Surrogate-model predictions

## NdHg(111)/RuGa₂(001) interface
ML-estimated r2SCAN+rVV10 results
remark: this method failed a lab check: work of separation
work of interfacial separation: 2.36 J m⁻²